These calculated values have been blurred a little, so none is exact

4H-SiC (P63mc), B on C's site next to a vacancy of Si by approximate hybrid DFT (HSE06) (remark: B_C–v_Si(-1) can rearrange into a lower defect; B_C–v_Si(-2) can rearrange into a lower defect; B_C–v_Si can rearrange into a lower defect) → double acceptor level (2-/-) above E_v 2.49 eV
monoclinic zirconia (P21/c), F–Ti complex (F_i–Ti_Zr) by approximate hybrid DFT (HSE06) (remark: Ti_Zr–F_i(+1) can rearrange into a lower defect; Ti_Zr–F_i(+1) is lower with its parts further apart; the host may rearrange around Ti_Zr–F_i(+1); a lower state of Ti_Zr–F_i(+1) may be missing; Ti_Zr–F_i can rearrange into a lower defect; F_i(+1) can rearrange into a lower defect; F_i can rearrange into a lower defect) → binding energy of the complex (positive means attraction) for Ti_Zr^0 + F_i^+ ⇌ (Ti_Zr-F_i)^+ -0.03 eV
monoclinic hafnium oxide, Si–Ca complex (SiHf–CaHf) by approximate hybrid DFT (HSE06) (remark: the host may rearrange around Ca_Hf–Si_Hf(0); the host may rearrange around Ca_Hf(0)) → binding energy of the complex (positive means attraction) for neutral pair from neutral constituents 1.01 eV
corundum (alumina), H–Hf complex (H_i–Hf_Al) by approximate hybrid DFT (HSE06) → binding energy of the complex (positive means attraction) for Hf_Al^+ + H_i^- ⇌ (Hf_Al-H_i)^0 2.06 eV
wurtzite GaN (P63mc), Sc on Ga's site next to interstitial H by approximate hybrid DFT (HSE06) → binding energy of the complex (positive means attraction) for Sc_Ga^0 + H_i^+ ⇌ (Sc_Ga-H_i)^+ 0.25 eV
β-gallium oxide (C2/m), Ca–C complex (CaGa–CO) by approximate hybrid DFT (HSE06) → binding energy of the complex (positive means attraction) for C_O^+ + Ca_Ga^- ⇌ (C_O-Ca_Ga)^0 0.89 eV